Surrogate-model predictions

Crystal	Symmetry	System	Functional	Remark	Result
HfO2	Pca21	nearest-neighbour pair of the N_O substitutional defect and Na at an interstitial site	ML-predicted HSE06	shallow levels aren't counted	position of the +6/+4 level above the VBM 0.99 eV
α-Al2O3	-	Ca_Al-C_i complex	ML-predicted HSE06	shallow levels aren't counted	-2/-3 charge-state transition energy above the VBM 5.96 eV